Task: estimate the ML-r2SCAN meta-GGA result for ordered In2.5Al0.5O2 in P-1.
Answer: plasma energy ħω_p 3.66 eV